Machine-learning estimates, not calculations

formula, method, work of separation [J/m²]
cubic CdSe (100) on a B1 MgO (100) substrate, surrogate r2SCAN+rVV10, 0.6